an ML model of the study of a defect (r2SCAN, against HSE06's band edges) predicts that N on O's site in Ba2V2O7 [P-1] (remark: further charges may be stable) has an E_form (mid-gap Fermi level, growth conditions favoring the defect) of 2.62 eV.
an ML model of the study of a defect (r2SCAN+rVV10, against HSE06's band edges) gives a Sn_{Sb} center in orthorhombic Ge2Sb2Se7 [Pmmn, orthorhombic] (remark: further charges may be stable) an E_form (mid-gap Fermi level, growth conditions favoring the defect) of 0.33 eV.
ML-r2SCAN+rVV10 with HSE06 band edges gives Cl on Se's site in W7MoSe16 [P-6m2] (in the growth that favours it most) (remark: further charges may be stable) a defect formation energy with E_F halfway between the VBM and CBM of 1.07 eV.
ML-r2SCAN with HSE06 band edges predicts that a Ce_{Mg} center in rhombohedral CMgN2 [R-3m, rhombohedral] (optimal growth conditions for forming the defect) (remark: further charges may be stable) has a defect formation energy with E_F halfway between the VBM and CBM of 1.89 eV.
ML-r2SCAN with HSE06 band edges gives a Hf_{Mg} center in rhombohedral Hf7Mg2O16 [R-3, rhombohedral] (optimal growth conditions for forming the defect) (remark: further charges may be stable) a defect formation energy with E_F halfway between the VBM and CBM of -2.22 eV.
ML-r2SCAN with HSE06 band edges predicts that an Al_{i} center in cubic ordered In0.25Al0.75As [P-43m, cubic] (optimal growth conditions for forming the defect) (remark: further charges may be stable) has a defect formation energy with E_F halfway between the VBM and CBM of 3.43 eV.
an ML model of the study of a defect (r2SCAN, against HSE06's band edges) predicts that an Al_{Hf} center in trigonal CuHf2LiO4 [P-3m1, trigonal] (remark: further charges may be stable) has an E_form (mid-gap Fermi level, growth conditions favoring the defect) of 0.86 eV.
ML-r2SCAN+rVV10 with HSE06 band edges gives an O_{Se} center in monoclinic InSe [C2/m, monoclinic] (optimal growth conditions for forming the defect) (remark: further charges may be stable) a defect formation energy with E_F halfway between the VBM and CBM of 0.73 eV.
ML-r2SCAN with HSE06 band edges gives O on F's site in CaSnF6 [R-3] (in the growth that favours it most) (remark: further charges may be stable) a defect formation energy with E_F halfway between the VBM and CBM of 2.20 eV.
ML-r2SCAN with HSE06 band edges gives interstitial F in GdSeF [R-3m] (in the growth that favours it most) (remark: further charges may be stable) a defect formation energy with E_F halfway between the VBM and CBM of 1.27 eV.
an ML model of the study of a defect (r2SCAN+rVV10, against HSE06's band edges) gives a H_{i} center in rhombohedral I3InSn [R-3, rhombohedral] (remark: further charges may be stable) an E_form (mid-gap Fermi level, growth conditions favoring the defect) of 1.14 eV.
ML-r2SCAN with HSE06 band edges predicts that a Sb_{Te} center in rhombohedral Mn2O6TeZn [R3, rhombohedral] (optimal growth conditions for forming the defect) (remark: further charges may be stable) has a defect formation energy with E_F halfway between the VBM and CBM of 0.41 eV.
an ML model of the study of a defect (r2SCAN+rVV10, against HSE06's band edges) gives interstitial F in Cu2MgSnTe4 [I-42m] (remark: further charges may be stable) an E_form (mid-gap Fermi level, growth conditions favoring the defect) of 1.71 eV.
an ML model of the study of a defect (r2SCAN, against HSE06's band edges) predicts that an Al_{Mg} center in tetragonal CdHgMg14O16 [P4/mmm, tetragonal] (remark: further charges may be stable) has an E_form (mid-gap Fermi level, growth conditions favoring the defect) of 1.17 eV.
ML-r2SCAN with HSE06 band edges predicts that a F_{As} center in monoclinic As2FSr3 [C2/c, monoclinic] (optimal growth conditions for forming the defect) (remark: further charges may be stable) has a defect formation energy with E_F halfway between the VBM and CBM of 1.13 eV.
ML-r2SCAN with HSE06 band edges gives an As_{Sb} center in monoclinic O12S3Sb2 [P21/c, monoclinic] (optimal growth conditions for forming the defect) (remark: further charges may be stable) a defect formation energy with E_F halfway between the VBM and CBM of 0.38 eV.
ML-r2SCAN+rVV10 with HSE06 band edges predicts that an Y_{i} center in rhombohedral ScSe6Y3 [R-3, rhombohedral] (optimal growth conditions for forming the defect) (remark: further charges may be stable) has a defect formation energy with E_F halfway between the VBM and CBM of -0.35 eV.
an ML model of the study of a defect (r2SCAN, against HSE06's band edges) gives a Cr_{Ge} center in orthorhombic GeMgO3 [Cmcm, orthorhombic] (remark: further charges may be stable) an E_form (mid-gap Fermi level, growth conditions favoring the defect) of 0.20 eV.
ML-r2SCAN with HSE06 band edges gives a V_{In} center in cubic InN [Fm-3m, cubic] (optimal growth conditions for forming the defect) (remark: further charges may be stable) a defect formation energy with E_F halfway between the VBM and CBM of 3.95 eV.
ML-r2SCAN+rVV10 with HSE06 band edges predicts that a Ni_{Bi} center in monoclinic BiSb3Te6 [Cm, monoclinic] (optimal growth conditions for forming the defect) (remark: further charges may be stable) has a defect formation energy with E_F halfway between the VBM and CBM of 0.83 eV.
ML-r2SCAN with HSE06 band edges gives a F_{O} center in orthorhombic Ba4O10Ti3 [Fmm2, orthorhombic] (optimal growth conditions for forming the defect) (remark: further charges may be stable) a defect formation energy with E_F halfway between the VBM and CBM of -1.66 eV.
ML-r2SCAN with HSE06 band edges gives a Na_{Tl} center in rhombohedral NaO2Tl [R-3m, rhombohedral] (optimal growth conditions for forming the defect) (remark: further charges may be stable) a defect formation energy with E_F halfway between the VBM and CBM of 2.39 eV.
ML-r2SCAN with HSE06 band edges predicts that Al on Si's site in Na2LiSi3 [C2/c] (in the growth that favours it most) (remark: further charges may be stable) has a defect formation energy with E_F halfway between the VBM and CBM of 0.84 eV.
ML-r2SCAN+rVV10 with HSE06 band edges predicts that S vacancy in CaY2ScCuSnS7 [P21/c] (in the growth that favours it most) (remark: further charges may be stable) has a defect formation energy with E_F halfway between the VBM and CBM of 2.78 eV.
ML-r2SCAN with HSE06 band edges gives interstitial H in Pb3(PO4)2 [R-3m] (in the growth that favours it most) (remark: further charges may be stable) a defect formation energy with E_F halfway between the VBM and CBM of 0.85 eV.
ML-r2SCAN with HSE06 band edges gives P on Ge's site in TiPtGe [F-43m] (in the growth that favours it most) (remark: further charges may be stable) a defect formation energy with E_F halfway between the VBM and CBM of 0.49 eV.
ML-r2SCAN with HSE06 band edges predicts that a Nd_{Sc} center in cubic AuScSn [F-43m, cubic] (optimal growth conditions for forming the defect) (remark: further charges may be stable) has a defect formation energy with E_F halfway between the VBM and CBM of 0.51 eV.
ML-r2SCAN with HSE06 band edges predicts that a F_{O} center in trigonal Cu2GaInO4 [P-3m1, trigonal] (optimal growth conditions for forming the defect) (remark: further charges may be stable) has a defect formation energy with E_F halfway between the VBM and CBM of 1.20 eV.
ML-r2SCAN+rVV10 with HSE06 band edges predicts that a Te_{Se} center in monoclinic LaSe2 [P21/c, monoclinic] (optimal growth conditions for forming the defect) (remark: further charges may be stable) has a defect formation energy with E_F halfway between the VBM and CBM of 0.13 eV.
ML-r2SCAN with HSE06 band edges predicts that a V_{Mg} center in rhombohedral As4Cu6Mg3S12 [R3, rhombohedral] (optimal growth conditions for forming the defect) (remark: further charges may be stable) has a defect formation energy with E_F halfway between the VBM and CBM of 0.21 eV.
an ML model of the study of a defect (r2SCAN+rVV10, against HSE06's band edges, with one trapped carrier's self-interaction removed) predicts that In on Sn's site in Sr2SnSiN4 [Pc] (remark: further charges may be stable) has an E_form (mid-gap Fermi level, growth conditions favoring the defect) of 0.53 eV.
ML-r2SCAN with HSE06 band edges gives a Sb_{Si} center in orthorhombic CoMnSi4 [Cmce, orthorhombic] (optimal growth conditions for forming the defect) (remark: further charges may be stable) a defect formation energy with E_F halfway between the VBM and CBM of 2.01 eV.